Machine-learning estimates, not calculations

Compound & Theory & Remark & Interface separation energy [J/m²] \\
\hline
YCo5 (10-10) [P6/mmm] on zinc thioaluminate (100) [Fd-3m] & ML-predicted r2SCAN+rVV10 & this method failed a lab check: work of separation & 1.9 \\
tantalum disilicide (0001) [P6422] on strontium chloride (111) [Fm-3m] & ML-predicted r2SCAN+rVV10 & this method failed a lab check: work of separation & 1.1 \\